Approximate values from a learned model for known or invented materials (not first-principles results).

SrGa2Sb2 (space group P63/mmc) / ML-r2SCAN+rVV10 / transverse sound speed 2.42 km/s
Ba₃Ir₂Ge₄ (space group C2/m) / ML-r2SCAN / elastic constant (C11) 91 GPa
Ba2CaTeO6 (space group R-3) / ML-r2SCAN / estimated least direct gap slope with log volume -8.72 eV
VCr3O6 (space group I41/amd) / ML-HSE06 / volume 10.3 Å³/atom
LaRuAl4Ge2 (space group P4/nmm) / ML-r2SCAN / daylight through a 10 nm film 22.1 %
CaZn₇Ge₂ (space group I4/mmm) / ML-r2SCAN / interband ε2 (1.25 eV) 28.5
CaMnSi2O6 (space group C2/c) / ML-HSE06 / estimated least direct gap 4.71 eV
Cd₂MnTi₃Se₈ (space group R3̄m) / ML-r2SCAN / hydrostatic bulk modulus 67 GPa
La₄GeS₂ (space group Cmcm) / ML-r2SCAN / interband ε2 (1.25 eV) 15.0
Ce₃AsO₄S₃ (space group Pbam) / ML-r2SCAN shifted to the HSE06 gap / onset of direct absorption at 10 per μm 3.90 eV
YIn(PS₄)₂ (space group I4̄m2) / ML-r2SCAN / highest polar longitudinal frequency 624 cm-1
YBr₃Cl (space group C2/m) / ML-r2SCAN+rVV10 shifted to the HSE06 gap / efficiency of an ideal solar cell 0.5 μm thick by direct absorption 1.3 %